Machine-learning estimates, not calculations

formula; method; remark; interfacial work of separation [J/m²]
Fd-3m LiZn(110) on Fd-3m LaNi2(110); ML-predicted r2SCAN+rVV10; -; 2.31
fcc Pd(100) deposited on ZrSi2-type HfGe2(021); ML-predicted r2SCAN+rVV10; -; 3.68
Pnnm NiSb2(101) on Fm-3m BaO(100); ML-predicted r2SCAN+rVV10; this method failed a lab check: work of separation; 0.52
hexagonal Cd(0001) deposited on hexagonal Tm(0001); ML-predicted r2SCAN+rVV10; -; 2.07
monoclinic Pd7Se2(10-1) deposited on tetragonal NiSi3P4(100); ML-predicted r2SCAN+rVV10; this method failed a lab check: work of separation; 2.71
CsCl-type PrCd(110) deposited on zircon-type HfSiO4(101); ML-predicted r2SCAN+rVV10; this method failed a lab check: work of separation; 1.68
R-3m Y2C(10-14) on R-3m GaGeTe(0001); ML-predicted r2SCAN+rVV10; this method failed a lab check: work of separation; 1.15
CsCl-type YbIn(111) deposited on trigonal La2O3(0001); ML-predicted r2SCAN+rVV10; this method failed a lab check: work of separation; 0.92
Fm-3m BaO(100) on Fm-3m RbF(100); ML-predicted r2SCAN+rVV10; -; 0.7
L10 MnPt(110) deposited on α-Pa(101); ML-predicted r2SCAN+rVV10; -; 4.14
Cmmm Nb5B6(010) on P63/mmc Os(0001); ML-predicted r2SCAN+rVV10; -; 5.27
P4132 Nb3Al2C(110) on Cmc21 Sr2Nb2O7(010); ML-predicted r2SCAN+rVV10; this method failed a lab check: work of separation; 1.68
cubic SrZrO3(110) deposited on tetragonal MnF2(110); ML-predicted r2SCAN+rVV10; -; 1.36
P6/mmm AlB2(10-11) on Pnma PdGe(111); ML-predicted r2SCAN+rVV10; -; 2.18
cubic YIr2(110) deposited on cubic YH2(110); ML-predicted r2SCAN+rVV10; -; 3.13
orthorhombic YGe3(021) deposited on cubic PdCu3(100); ML-predicted r2SCAN+rVV10; -; 2.69
monoclinic ZrTe3(001) deposited on cubic NaF(100); ML-predicted r2SCAN+rVV10; this method failed a lab check: work of separation; 0.19
orthorhombic BaPd(010) deposited on cubic Cu3NbS4(110); ML-predicted r2SCAN+rVV10; this method failed a lab check: work of separation; 1.34
tetragonal CuInS2(101) deposited on orthorhombic BaMgF4(010); ML-predicted r2SCAN+rVV10; -; 0.31
CuPd(110) on MoO3(100) (molybdite structure); ML-predicted r2SCAN+rVV10; this method failed a lab check: a work of adhesion's change between two substrates; 0.9
tetragonal VNi3(001) deposited on rock-salt PaAs(100); ML-predicted r2SCAN+rVV10; -; 3.59
Pm-3m TiTc(110) on P-3m1 HfTe2(0001); ML-predicted r2SCAN+rVV10; -; 1.42
TiSi2(010) [Cmcm] deposited on hexagonal Na3P(10-10); ML-predicted r2SCAN+rVV10; this method failed a lab check: work of separation; 0.88
Pm-3m SrMnO3(111) on R-3 ZnPdF6(01-12); ML-predicted r2SCAN+rVV10; -; 1.54
orthorhombic Co2Si(100) deposited on tetragonal CuGaS2(103); ML-predicted r2SCAN+rVV10; this method failed a lab check: work of separation; 2.34
Im-3m Nb(110) on P6/mmm NbB2(0001); ML-predicted r2SCAN+rVV10; -; 6.19
cubic Co2MnSi(110) deposited on hexagonal ZrB2(0001); ML-predicted r2SCAN+rVV10; -; 4.62
orthorhombic Ag2O3(010) deposited on cubic PbS(110); ML-predicted r2SCAN+rVV10; -; 1.49
cubic CoAl(110) deposited on trigonal TiSe2(0001); ML-predicted r2SCAN+rVV10; -; 1.1
P-3m1 La2O2S(0001) on P63/mmc GaS(0001); ML-predicted r2SCAN+rVV10; -; 0.32
TaN(10-10) [P-6m2] deposited on cubic LiBr(110); ML-predicted r2SCAN+rVV10; this method failed a lab check: work of separation; 0.26
Pbcn W2C(010) on Cmcm DyCl3(010); ML-predicted r2SCAN+rVV10; this method failed a lab check: work of separation; 0.99